Approximate values from a learned model for possibly hypothetical materials.

Calculations on iron(III) antimonate (201) in Cmmm (from the bulk band edges) with ML-HSE06 yield an ionisation energy of 8.34 eV. With ML-r2SCAN, we obtain for the (105) face of calcium lead telluride (Ca2PbTe3) in I4/mmm (from the bulk band edges) an ionisation energy of 4.65 eV. Calculations on the (10-14) face of lithium strontium tantalum oxide (LiSr3TaO6) in R-3c (from the bulk band edges) with ML-r2SCAN yield an ionisation energy of 4.04 eV. Calculations on gallium(II) iodide (011) in Pnna (from the bulk band edges) with ML-HSE06 yield an ionisation energy of 6.37 eV. Calculations on AlVSbO6 (100) in P4_2nm (from the bulk band edges) with ML-HSE06 yield an ionisation energy of 8.70 eV. Calculations on chalcopyrite Ga2SbAs (102) (from the bulk band edges) with ML-HSE06 yield an ionisation energy of 4.98 eV. With ML-HSE06, we obtain for the (211) face of dysprosium magnesium sulfide (Dy2MgS4) in Fd-3m (from the bulk band edges) (remark: 4f levels left out) an ionisation energy of 6.48 eV. With ML-HSE06, we obtain for B7AsP6 (0001) in R3 (from the bulk band edges) an ionisation energy of 5.69 eV. Calculations on nickel(II) oxide (21-30) in P6_3mc (from the bulk band edges) with ML-HSE06 yield an ionisation energy of 6.16 eV. Calculations on NdGaOS2 (011) in Pbcm (from the bulk band edges) with ML-HSE06 (remark: 4f levels left out) yield an ionisation energy of 5.93 eV. With ML-r2SCAN, we obtain for gadolinium cuprate (100) in Cmce (from the bulk band edges) an ionisation energy of 6.00 eV. Calculations on C10H20N2O3 (11-1) in P1 (from the bulk band edges) with ML-r2SCAN yield an ionisation energy of 5.87 eV. Calculations on RbNaAsS3 (001) in C2/m (from the bulk band edges) with ML-HSE06 yield an ionisation energy of 4.85 eV. Calculations on the (110) surface of U2O2Cl4F in Cmmm (from the bulk band edges) with ML-HSE06 yield an ionisation energy of 7.83 eV. Calculations on the (110) face of NaBaMn2(HPO4)2(PO4) in C2/c (from the bulk band edges) with ML-r2SCAN+U yield an ionisation energy of 5.44 eV. With ML-HSE06, we obtain for Cu2ZnSiTe2Se2 (010) in Fmm2 (from the bulk band edges) an ionisation energy of 5.43 eV. Calculations on the (11-1) face of rubidium aluminum antimonide (Rb3AlSb2) in C2/c (from the bulk band edges) with ML-HSE06 yield an ionisation energy of 2.99 eV. With ML-r2SCAN, we obtain for C4H6N6O5 (11-2) in P2_1 (from the bulk band edges) an ionisation energy of 6.87 eV. With ML-HSE06, we obtain for the (10-1) surface of InSc5N6 in C2/m (from the bulk band edges) an ionisation energy of 4.35 eV. With ML-HSE06, we obtain for BaGeN2 (110) in I-42d (from the bulk band edges) an ionisation energy of 4.00 eV. With ML-HSE06, we obtain for C5H5N6NaO (100) in P2_1/c (from the bulk band edges) an ionisation energy of 6.78 eV. With ML-HSE06, we obtain for the (11-23) face of rubidium hexachloroplatinate(IV) in R3 (from the bulk band edges) an ionisation energy of 7.94 eV. Calculations on the (0001) surface of LaAlPO in R-3m (from the bulk band edges) with ML-HSE06 yield an ionisation energy of 3.42 eV. Calculations on the (001) face of calcium iron iridium oxide (Ca5FeIr6O18) in P-1 (from the bulk band edges) with ML-r2SCAN+U yield an ionisation energy of 3.96 eV.